Neural-network predictions for materials that may not exist

With ML-r2SCAN with HSE06 band edges, we obtain for Ge-site Sb (Sb_Ge) in CdZnGe2P4 (No. 82) (remark: further charges may be stable) an ε(0/-) − E_v of 1.7 eV.
With ML-HSE, we obtain for Sn-site Al (Al_Sn) in Cu6Zn3Sn3Se4S8 (No. 8) (remark: further charges may be stable) an ε(0/-) − E_v of 0.1 eV.
With ML-HSE, we obtain for As-site C (C_As) in Cd2Si2AsP3 (No. 5) (remark: further charges may be stable) an ε(0/-) − E_v of 0.0 eV.
Calculations on Te-site N (N_Te) in ordered Cd0.875Zn0.125Te (No. 216) with ML-r2SCAN+rVV10 with HSE06 band edges (remark: further charges may be stable) yield an ε(0/-) − E_v of 0.1 eV.
Calculations on Ge-site Sb (Sb_Ge) in Zn5Ag10Ge5S12O8 (No. 14) with ML-HSE (remark: further charges may be stable) yield an ε(0/-) − E_v of 1.4 eV.
Calculations on Si on Al's site in Ca3AlSb3 (Cmce) with ML-r2SCAN+rVV10 with HSE06 band edges (remark: further charges may be stable) yield an ε(0/-) − E_v of 0.9 eV.
With ML-DD-RSH-CAM, we obtain for Be-site Al (Al_Be) in LiBeN (No. 14) (remark: further charges may be stable) an ε(0/-) − E_v of 4.0 eV.
Calculations on a P monovacancy (V_P) in Ba3SrIn8P8 (No. 197) with ML-DD-RSH-CAM (remark: further charges may be stable) yield an ε(0/-) − E_v of 0.6 eV.